Estimates, from a fitted model

# ML-estimated Debye temperature [kelvins]; ML-estimated polycrystalline shear modulus [GPa]; ML-estimated thermal conductivity κ [W/(m K)]; ML-estimated Young modulus [GPa]
BaAg2SnO4: 240 24.7 1.63 66
Ca5Mg3Sn4: 300 29.2 2.01 67
TiNb0.8Zr0.2Mo (Im-3m): 330 50 22.9 138
ScAl20Mo2: 490 57 12.5 151
HoNi2Sn2: 260 37.0 23.5 100
Ta0.8Sb0.2Fe1.23Te3: 180 20.8 1.34 53
ScTeGe: 290 41.0 16.5 102
Pb0.98Bi1.02Pd: 150 20.1 13.1 58